Estimates, from a fitted model

Columns: ML-estimated high-frequency dielectric constant; ML-estimated θ_D [K]; ML-estimated total thermal conductivity [W/(m K)]; ML-estimated bulk modulus [GPa]
InP0.95Sb0.05 is 9.8 295 20.9 67
SbF5 is 2.03 234 2.57 14.2
Nd3ErAl4O12 is 3.98 583 4.28 196
gallium indium nitride (Ga0.56In0.44N) is 5.7 495 38.0 161
Pr4Sm2O9 is 4.33 361 2.20 135
Dy4Si3O12 is 3.22 464 3.51 143
monoclinic Dy2GeCuO6 (No. 14) is 4.15 430 2.85 161
cubic calcium copper zirconium oxide (CaCu3Zr4O12) (No. 204) is 5.1 573 2.98 190
cadmium silicide (Cd2Si) is 17.5 273 7.4 63
manganese gallium indium selenide (MnGaInSe4) is 6.4 211 2.07 37.7
Ba3H3YbBr6 is 3.49 175 1.01 27.9
Ge3As4 is 15.0 276 5.1 46.7
LaSbTeSe2 is 16.9 189 0.77 43.0
chromium iridium oxide (CrIrO3) is 7.7 465 11.0 243
platinum palladium selenide (Pt0.95Pd0.05Se2) is 18.9 205 4.67 50.0
CuAs3 is 16.6 288 4.58 68
CaGa2B2O7 is 2.86 471 4.13 95
iron copper chromium sulfide (Fe0.83Cu0.17Cr2S4) is 12.2 380 2.82 84
InAsS2 is 7.7 208 2.10 31.7
thallium manganese fluoride (Tl0.95Mn0.05F) is 4.26 135 0.80 24.5
CaZnP2O7 is 2.81 487 2.02 79
strontium zinc iron oxide (Sr2Zn2Fe12O22) is 5.2 520 4.93 174
SeF4 is 2.45 184 1.28 10.8
aluminum indium nitride (Al0.5In0.5N) is 5.1 557 27.5 168
cubic thallium hydride (TlH) (No. 221) is 8.3 108 24.6 22.6
palladium chloride (PdCl) is 6.9 171 5.7 35.2
scandium bromide (ScBr3) is 3.78 165 1.70 15.5
strontium holmium aluminum oxide (SrHoAlO4) is 3.67 533 3.20 156
MnGaSbO6 is 5.2 600 9.4 210
silver lithium iodide (Ag0.92Li0.08I) is 4.87 109 0.232 24.7
AsCl5 is 3.38 149 1.33 7.6
terbium copper oxide (Tb2CuO4) is 5.9 388 6.3 147